- single-layer α-In2Se3 (tetrahedral In down)/1T-TaSe2: ML-r2SCAN+rVV10 with HSE06 band edges (remark: this method failed a lab check) ΦBn 0.92 eV
- single-layer BiOCl/Al(111): ML-r2SCAN+rVV10 with HSE06 band edges (remark: this method failed a lab check) ΦBn -0.27 eV